Surrogate-model predictions

compound  system  functional  migration barrier [eV]
polar orthorhombic HfO$_2$  W$_{i}$ migration, singly positive  surrogate DFT (r2SCAN)  2.6